Estimated by a model fitted to DFT

With surrogate r2SCAN+rVV10, we obtain for cubic YZn(111) on top of hexagonal TaS₂(0001) an ideal work of separation of 2.39 J/m².
With surrogate r2SCAN+rVV10, we obtain for fcc Pt(100) on top of α-GaGeTe(0001) (remark: this method failed a lab check: work of separation) an ideal work of separation of 1.44 J/m².
With surrogate r2SCAN+rVV10, we obtain for cubic TmAu(110) on top of tetragonal SnO₂(110) (remark: this method failed a lab check: work of separation) an ideal work of separation of 2.88 J/m².
With surrogate r2SCAN+rVV10, we obtain for P-31m PbSb2O6(10-11) on I-42d CaGeN2(100) an ideal work of separation of 2.15 J/m².